Surrogate-model predictions

Within ML-estimated HSE06, Mn on Al's site next to Mo on Al's site in wurtzite AlN (remark: shallow levels aren't counted) is found to have a transition level above valence band (+2/+1) of 1.59 eV.
Within ML-predicted HSE06, a complex of Li at a Ga site and a vacant Ga site in β-Ga2O3 (remark: shallow levels aren't counted) is found to have a -3/-4 charge-state transition energy above the VBM of 2.63 eV.
A vacant Al site directly beside the Fe interstitial in rhombohedral LaAlO3 was studied in surrogate HSE06 (remark: shallow levels aren't counted), where its +2/+1 level relative to the VBM equals 0.66 eV.
Within surrogate HSE06, the 1NN complex of a single Ca atom replacing W with a single Nb atom replacing W in 2H-WS2 (remark: shallow levels aren't counted) is found to have a ε(-2/-3) referenced to the valence band edge of 1.28 eV.
Within ML-estimated HSE06, the nearest-neighbour configuration of the Si_Zr substitutional defect and the Fe-on-Hf substitution in HfZrO4 (Pc) (an ordered alloy) (remark: shallow levels aren't counted) is found to have a location of ε(+2/+1) above the valence band edge of 0.67 eV.
Within ML-estimated HSE06, interstitial Fe next to interstitial K in 4H-SiC (remark: shallow levels aren't counted) is found to have a +2/+1 level, VBM-referenced of 1.59 eV.
Cd occupying one Hf site paired with a single P atom replacing Hf at nearest-neighbour distance in monoclinic HfO2 was studied in surrogate HSE06 (remark: shallow levels aren't counted), where its transition level above valence band (0/-1) equals 1.09 eV.
Within surrogate HSE06, the N_i defect and Nb on the B sublattice side by side in cubic BN (remark: shallow levels aren't counted) is found to have a transition level above valence band (+2/+1) of 0.78 eV.
Substitutional Hf on the Si sublattice beside substitutional Ca on the Si sublattice in α-quartz SiO2 was studied in ML-predicted HSE06 (remark: shallow levels aren't counted), where its transition level above valence band (+2/+1) equals 0.13 eV.
Al on B's site next to As on B's site in cubic BAs was studied in surrogate HSE06 (remark: shallow levels aren't counted), where its thermodynamic +1/0 level above the valence band equals 1.24 eV.
S on the C sublattice adjacent to the Fe interstitial in C (Fd-3m) was studied in surrogate HSE06 (remark: shallow levels aren't counted), where its ε(0/-1) referenced to the valence band edge equals 4.6 eV.
Within ML-HSE06, Sn at an Y site next to a Ta_Y substitution in cubic Y2O3 (Ia-3) (remark: shallow levels aren't counted) is found to have a ε(0/-1) − E_V of 4.89 eV.